Approximate values from a learned model:

[ML-r2SCAN] GdHf₃Zn₆GaCo₁₄ in No. 166: spectral reflectance R(λ) at 450 nm = 53.2 %
[ML-r2SCAN] Co-Au-Hg-Sn compound Co₃Au₃HgSn₄ in No. 12: spectral reflectance R(λ) at 450 nm = 55.1 %
[ML-r2SCAN] Ti6Ni5Pt in C2: spectral reflectance R(λ) at 450 nm = 50.9 %
[ML-r2SCAN] nickel scandium oxide (NiScO₂) in No. 166: spectral reflectance R(λ) at 450 nm = 23.0 %
[ML-r2SCAN] Ba-Rh-In compound Ba₅Rh₁₂In₇ in No. 65: spectral reflectance R(λ) at 450 nm = 48.8 %
[ML-r2SCAN] LiPtAuIn2 in P4/nmm: spectral reflectance R(λ) at 450 nm = 59.3 %
[ML-r²SCAN+rVV10] HoFe5Bi3P6 in Pm: spectral reflectance R(λ) at 450 nm = 48.5 %
[ML-r2SCAN] Sc3AlZnCu2 in P-3m1: spectral reflectance R(λ) at 450 nm = 44.1 %
[ML-r²SCAN+rVV10] yttrium scandium telluride (Y₅ScTe₄) in No. 87: spectral reflectance R(λ) at 450 nm = 26.6 %
[ML-r2SCAN] CaAu4S2Bi in Pmmm: spectral reflectance R(λ) at 450 nm = 40.9 %
[ML-r²SCAN+rVV10] Y3Sc3Bi2Se3S in C2/m: spectral reflectance R(λ) at 450 nm = 33.7 %
[ML-r2SCAN] La₁₀Ta₅Ge₆Pd₃ in No. 65: spectral reflectance R(λ) at 450 nm = 47.4 %
[ML-r2SCAN] lanthanum palladium tin phosphide (LaPd₂SnP) in No. 129: spectral reflectance R(λ) at 450 nm = 42.3 %
[ML-r2SCAN] La-Pd-Au-Ga compound La₂PdAu₄Ga₃ in No. 44: spectral reflectance R(λ) at 450 nm = 48.7 %
[ML-r2SCAN] Mn-Rh compound Mn₃Rh in No. 221: spectral reflectance R(λ) at 450 nm = 56.5 %
[ML-r²SCAN+rVV10] LiAuSb in P63/mmc: spectral reflectance R(λ) at 450 nm = 48.2 %
[ML-r2SCAN] Li₁₂Nd₄SbAs₇ in No. 67: spectral reflectance R(λ) at 450 nm = 35.2 %
[ML-r2SCAN] Nb-W-Rh compound Nb₂W₃Rh₃ in No. 71: spectral reflectance R(λ) at 450 nm = 61.0 %
[ML-r2SCAN] RhPtP4 in P21/c: spectral reflectance R(λ) at 450 nm = 47.1 %
[ML-r2SCAN] Sr₃₃Zr₁₁Al₁₂V₄In₁₂ in No. 225: spectral reflectance R(λ) at 450 nm = 50.1 %
[ML-r2SCAN] Ca-Au-Mg-Al compound CaAuMgAl in No. 146: spectral reflectance R(λ) at 450 nm = 57.8 %
[ML-r2SCAN] Ba-Mg-Ga compound BaMg₂Ga₆ in No. 71: spectral reflectance R(λ) at 450 nm = 62.6 %
[ML-r2SCAN] Zr-Zn-Rh-Au compound Zr₃Zn₈RhAu₁₂ in No. 12: spectral reflectance R(λ) at 450 nm = 54.7 %
[ML-r2SCAN] Yb-Pt compound Yb₂Pt₇ in No. 166: spectral reflectance R(λ) at 450 nm = 57.9 %
[ML-r2SCAN] Mg3Ge2N2 in P21/m: spectral reflectance R(λ) at 450 nm = 33.7 %
[ML-r²SCAN+rVV10] barium strontium iron fluoride (BaSrFeF₂) in No. 107: spectral reflectance R(λ) at 450 nm = 27.6 %
[ML-r2SCAN] MoSbGa2 in P4/mmm: spectral reflectance R(λ) at 450 nm = 47.9 %
[ML-r2SCAN] Cu₂PSe₄ in No. 111: spectral reflectance R(λ) at 450 nm = 23.9 %
[ML-r2SCAN] BaNi₁₀BAs₆ in No. 12: spectral reflectance R(λ) at 450 nm = 43.8 %
[ML-r2SCAN] Ru-Pd-Pt compound RuPd₄Pt₅ in No. 123: spectral reflectance R(λ) at 450 nm = 71.4 %
[ML-r²SCAN+rVV10] Ni₄Sb₁₁RuPt₃ in No. 10: spectral reflectance R(λ) at 450 nm = 55.9 %
[ML-r2SCAN] Ti₃Mn₃SiNiGe₆ in No. 189: spectral reflectance R(λ) at 450 nm = 49.1 %